TiAl(101)/polar orthorhombic hafnia-type HfO₂(100) interface by ML-r2SCAN+rVV10 with HSE06 band edges -> Schottky barrier to the conduction band 1.59 eV